Q: What does ML-r²SCAN give for MgZn2As2 (space group P4_2/nmc, No. 137)?
A: The bulk modulus B is 64 GPa.